Rough figures, taken from calculations and perturbed at random

At the approximate HSE06 level, a missing O atom in ferroelectric orthorhombic HfO2 shows a transition level below conduction band (+1/0) of 2.01 eV.